Rough figures, taken from calculations and perturbed at random

We ran approximate DFT-HSE06 on Si on Hf's site next to W on Hf's site in monoclinic HfO2 [P21/c] and found that its transition level above valence band (+2/+1) is 3.54 eV.